Calculated results with some random noise added

formula, symmetry, system, theory, remark, transition level above valence band (+7/+5) [eV]
monoclinic HfO2, P21/c, C occupying one O site directly beside a single Nb atom replacing Hf, approximate HSE06, C_O–Nb_Hf(+7) may not be converged; C_O–Nb_Hf(+5) may not be converged, 2.16